Approximate values from a learned model for possibly hypothetical materials (not first-principles results):

RuIr6Ga (space group P4/mmm, no. 123), Ir interstitial migration, path: the easiest by ML-r²SCAN on a learned potential's paths => migration energy barrier 0.78 eV
Au7Sc5 (space group C2/m), Au migration by the vacancy mechanism, path: the easiest by ML-r²SCAN on a learned potential's paths => migration energy barrier 0.95 eV